Surrogate-model predictions

Calculations on a pair made of a substitutional S atom and an interstitial Be atom (S_Ge–Be_i) in Ge with ML-HSE06 hybrid DFT yield a binding energy of the complex for Fermi energy at mid-gap (positive means attraction) of 1.33 eV. With surrogate HSE06 hybrid DFT, we obtain for a pair made of a Bi atom occupying a C lattice site and a P atom occupying a Si lattice site (Bi_C–P_Si) in 4H-SiC (remark: shallow levels aren't counted) a transition level ε(2+/0) measured from the VBM of 1.89 eV.